Properties predicted by machine learning for possibly hypothetical materials:

We ran ML-r2SCAN on Ca12MnV7O32 in P1, no. 1 (at a temperature of 300 K) and found that its isochoric heat capacity is 2.39 MJ/(m³ K).
We ran ML-r²SCAN+rVV10 shifted to the HSE06 gap on La2SnCl8 in R3m, no. 160 and found that its direct absorption at 589 nm is 0.0 per μm.
We ran ML-r2SCAN on SrPd2Ga8 in C2/m, no. 12 and found that its interband ε2 (3 eV) is 14.0.
We ran ML-r2SCAN on Ag2GeWO6 in P-31c, no. 163 and found that its distance to the next valence band is 0.004 eV.